# A fitted model's guesses for real and hypothetical materials

| crystal | theory | remark | threshold shift [V] |
|---|---|---|---|
| amorphous SiO<sub>2</sub>/HfO<sub>2</sub> with a mixed-oxide dipole layer (75% Al, 25% Ge) | ML-r2SCAN | a learned potential made the glass; this method failed a lab check; the HfO2 is largely crystalline | 0.176 |
| amorphous SiO<sub>2</sub>/HfO<sub>2</sub> with a mixed-oxide dipole layer (75% Al, 25% Mo) | ML-r2SCAN | a learned potential made the glass; this method failed a lab check; the HfO2 is largely crystalline | 0.130 |
| a-SiO<sub>2</sub>/a-HfO<sub>2</sub> interface with La–Sr oxide interlayer (cation ratio 50:50, total cation dose 10.9×10¹⁴ cm⁻²) | ML-r2SCAN | a learned potential made the glass; this method failed a lab check; the HfO2 is largely crystalline | -0.957 |
| amorphous SiO<sub>2</sub>/HfO<sub>2</sub> with a mixed-oxide dipole layer (50% Al, 50% Gd) | ML-r2SCAN | a learned potential made the glass; this method failed a lab check; the HfO2 is largely crystalline | -0.207 |
| amorphous SiO<sub>2</sub>/HfO<sub>2</sub> with a mixed-oxide dipole layer (75% Ra, 25% Y) | ML-r2SCAN | a learned potential made the glass; this method failed a lab check; the HfO2 is largely crystalline | -0.968 |
| amorphous SiO<sub>2</sub>/HfO<sub>2</sub> with a mixed-oxide dipole layer (75% Sm, 25% Ti) | ML-r2SCAN | a learned potential made the glass; this method failed a lab check; the HfO2 is largely crystalline | -0.363 |
| stack with Hg oxide between amorphous SiO<sub>2</sub> and amorphous HfO<sub>2</sub> at a coverage of 10.9×10¹⁴ cations/cm² | ML-r2SCAN | a learned potential made the glass; this method failed a lab check; the HfO2 is largely crystalline | -0.661 |
| amorphous SiO<sub>2</sub>/HfO<sub>2</sub> with a mixed-oxide dipole layer (75% Sr, 25% Pm) | ML-r2SCAN | a learned potential made the glass; this method failed a lab check; the HfO2 is largely crystalline | -1.038 |
| amorphous SiO<sub>2</sub>/HfO<sub>2</sub> with a mixed-oxide dipole layer (75% Lu, 25% U) | ML-r2SCAN | a learned potential made the glass; this method failed a lab check; the HfO2 is largely crystalline | -0.138 |
| amorphous SiO2/HfO2 with an oxide layer of 75% Li and 25% Nb | ML-r2SCAN | a learned potential made the glass; this method failed a lab check; the HfO2 is largely crystalline | -0.805 |
| amorphous SiO<sub>2</sub>/HfO<sub>2</sub> with a mixed-oxide dipole layer (75% Nd, 25% P) | ML-r2SCAN | a learned potential made the glass; this method failed a lab check; the HfO2 is largely crystalline | -0.491 |
| amorphous SiO<sub>2</sub>/HfO<sub>2</sub> with a dipole layer of Mo oxide | ML-r2SCAN | a learned potential made the glass; this method failed a lab check; the HfO2 is largely crystalline | -0.245 |
| amorphous SiO2/HfO2 with an oxide layer of 50% Ga and 50% Sn | ML-r2SCAN | a learned potential made the glass; this method failed a lab check; the HfO2 is largely crystalline | 0.045 |
| amorphous SiO<sub>2</sub>/HfO<sub>2</sub> with a mixed-oxide dipole layer (50% Ba, 50% Eu) | ML-r2SCAN | a learned potential made the glass; this method failed a lab check; the HfO2 is largely crystalline | -0.968 |
| amorphous SiO<sub>2</sub>/HfO<sub>2</sub> with a mixed-oxide dipole layer (50% Tm, 50% Y) | ML-r2SCAN | a learned potential made the glass; this method failed a lab check; the HfO2 is largely crystalline | -0.318 |
| amorphous SiO<sub>2</sub>/HfO<sub>2</sub> with a mixed-oxide dipole layer (75% Sm, 25% Mg) | ML-r2SCAN | a learned potential made the glass; this method failed a lab check; the HfO2 is largely crystalline | -0.477 |
| amorphous SiO<sub>2</sub>/HfO<sub>2</sub> with a mixed-oxide dipole layer (75% W, 25% Tc) | ML-r2SCAN | a learned potential made the glass; this method failed a lab check; the HfO2 is largely crystalline | -0.220 |
| a-SiO<sub>2</sub>/a-HfO<sub>2</sub> interface with Dy–Zr oxide interlayer (cation ratio 50:50, total cation dose 10.9×10¹⁴ cm⁻²) | ML-r2SCAN | a learned potential made the glass; this method failed a lab check; the HfO2 is largely crystalline | -0.233 |
| amorphous SiO<sub>2</sub>/HfO<sub>2</sub> with a mixed-oxide dipole layer (75% Ac, 25% Ge) | ML-r2SCAN | a learned potential made the glass; this method failed a lab check; the HfO2 is largely crystalline | -0.531 |
| amorphous SiO2/HfO2 with an oxide layer of 75% Be and 25% Nd | ML-r2SCAN | a learned potential made the glass; this method failed a lab check; the HfO2 is largely crystalline | -0.143 |
| stack with Ho oxide between amorphous SiO<sub>2</sub> and amorphous HfO<sub>2</sub> at a coverage of 3.6×10¹⁴ cations/cm² | ML-r2SCAN | a learned potential made the glass; this method failed a lab check; the HfO2 is largely crystalline | -0.340 |
| amorphous SiO<sub>2</sub>/HfO<sub>2</sub> with a mixed-oxide dipole layer (75% Tl, 25% Ti) | ML-r2SCAN | a learned potential made the glass; this method failed a lab check; the HfO2 is largely crystalline | -0.995 |
| amorphous SiO<sub>2</sub>/HfO<sub>2</sub> with a mixed-oxide dipole layer (50% B, 50% Bi) | ML-r2SCAN | a learned potential made the glass; this method failed a lab check; the HfO2 is largely crystalline | -0.603 |
| a-SiO<sub>2</sub>/a-HfO<sub>2</sub> interface with Cs–Ce oxide interlayer (cation ratio 50:50, total cation dose 3.6×10¹⁴ cm⁻²) | ML-r2SCAN | a learned potential made the glass; this method failed a lab check; the HfO2 is largely crystalline | -1.019 |
| amorphous SiO2/HfO2 with an oxide layer of Hf, at 3.6×10¹⁴ cations/cm² | ML-r2SCAN | a learned potential made the glass; this method failed a lab check; the HfO2 is largely crystalline | -0.171 |
| amorphous SiO<sub>2</sub>/HfO<sub>2</sub> with a mixed-oxide dipole layer (75% Tb, 25% Ti) | ML-r2SCAN | a learned potential made the glass; this method failed a lab check; the HfO2 is largely crystalline | -0.299 |
| amorphous SiO<sub>2</sub>/HfO<sub>2</sub> with a mixed-oxide dipole layer (75% Ca, 25% Pb) | ML-r2SCAN | a learned potential made the glass; this method failed a lab check; the HfO2 is largely crystalline | -0.905 |
| amorphous SiO<sub>2</sub>/HfO<sub>2</sub> with a mixed-oxide dipole layer (75% Li, 25% Be) | ML-r2SCAN | a learned potential made the glass; this method failed a lab check; the HfO2 is largely crystalline | -0.677 |
| amorphous SiO<sub>2</sub>/HfO<sub>2</sub> with a mixed-oxide dipole layer (50% Ba, 50% Mo) | ML-r2SCAN | a learned potential made the glass; this method failed a lab check; the HfO2 is largely crystalline | -0.851 |
| amorphous SiO<sub>2</sub>/HfO<sub>2</sub> with a mixed-oxide dipole layer (75% Na, 25% Po) | ML-r2SCAN | a learned potential made the glass; this method failed a lab check; the HfO2 is largely crystalline | -1.485 |
| amorphous SiO<sub>2</sub>/HfO<sub>2</sub> with a mixed-oxide dipole layer (75% Ba, 25% Zr) | ML-r2SCAN | a learned potential made the glass; this method failed a lab check; the HfO2 is largely crystalline | -1.134 |
| stack with Ag oxide between amorphous SiO<sub>2</sub> and amorphous HfO<sub>2</sub> at a coverage of 10.9×10¹⁴ cations/cm² | ML-r2SCAN | a learned potential made the glass; this method failed a lab check; the HfO2 is largely crystalline | -0.945 |